# Surrogate-model predictions

Formula; Symmetry; System; Method; Remark; Result
PbNiCu4; F-43m; -; ML-DFT-r2SCAN; -; elastic shear modulus 37.5 GPa
CsRbTl2Br4; P2/m; -; ML-r²SCAN+rVV10; -; estimated energy gap 3.51 eV
AgSn3Pd14Au7; R-3m; -; ML-DFT-r2SCAN; -; ħω_p 4.42 eV
Ag2GeSe2S; Cmc21; interstitial C; an ML model of the study of a defect (r²SCAN+rVV10, against HSE06's band edges); further charges may be stable; defect formation energy for a midgap Fermi level, minimized over the allowed atomic chemical potentials 3.09 eV
film of AlPd on a-Al2O3; -; -; ML-DFT-r2SCAN; "a learned potential made the glass; this method failed a lab check"; metal gate effective work function 4.18 eV
wadeite-type Rb2TiSi3O9; -; substitutional Ca on the Rb site (Ca_{Rb}), under the most favorable growth conditions for the defect; ML-r²SCAN with HSE06 band edges; further charges may be stable; formation energy with the Fermi level at midgap -0.35 eV
a-Y–B–Te (14 at.% Y, 24 at.% B and 62 at.% Te); -; -; ML-DFT-r2SCAN; a learned potential made the glass; mass per unit volume 5.08 g/cm³
a-Sc-Si-La-O-N (cation ratio Sc:Si:La = 46:39:15, N/(N+O) = 0.35); -; -; an ML model of a learned potential; -; density (d) 3.98 g/cm³